Within ML-r²SCAN+rVV10, Al(100)/PbTe(100) (remark: this method failed a lab check) is found to have a work of interfacial separation of 0.67 J m-2.
Within ML-r²SCAN+rVV10, Fd-3m Mg2GeO4(111) on P3121 Te(10-10) (remark: this method failed a lab check) is found to have a work of interfacial separation of 0.96 J m-2.
TiAl(110)/SeO2(100) was studied in ML-r²SCAN+rVV10 (remark: this method failed a lab check), where its work of interfacial separation equals 4.84 J m-2.
P3221 SiO2(10-10) on C2/m MgV2O6(001) was studied in ML-r²SCAN+rVV10 (remark: this method failed a lab check), where its work of interfacial separation equals 2.30 J m-2.
Within ML-r²SCAN+rVV10, ThOSe(001)/Cu2CdGeTe4(110) (remark: this method failed a lab check) is found to have a work of interfacial separation of 0.38 J m-2.
GdTaO4(010)/TiO2(100) (P4_2/mnm) was studied in ML-r²SCAN+rVV10 (remark: this method failed a lab check), where its work of interfacial separation equals 0.83 J m-2.
cubic HfO2(111)/Sr3GaN3(0001) was studied in ML-r²SCAN+rVV10 (remark: this method failed a lab check), where its work of interfacial separation equals 1.36 J m-2.
Within ML-r²SCAN+rVV10, Fm-3m SnF3(111) on I-42m Cu2CdGeTe4(001) (remark: this method failed a lab check) is found to have a work of interfacial separation of 0.27 J m-2.